Estimates, from a fitted model

For each compound: ML-estimated volume per atom [Å³]; ML-estimated enthalpy of formation from the elements [eV/at.]; ML-estimated melting point [K]; ML-estimated Youngs modulus [GPa]; ML-estimated heat conductivity [W m⁻¹ K⁻¹]
C6H5O2NSF2 10.74 -0.47 430 15.7 1.64
KNdMo2O8 14.86 -2.55 1400 71 2.65
Si6H7BrN4O2 13.59 -0.94 720 39.7 3.28
Fe2CuBiO8 11.21 -1.12 1100 142 4.12
Ca0.02Ba0.98I2 42.1 -2.09 980 25.6 0.73
Si3Sn2P6Au3 19.72 -0.21 1100 96 2.57
ReH5C5BrClO4 13.37 -0.52 500 17.9 1.81
Sr3InBr3F6 19.28 -3.24 1200 56 0.99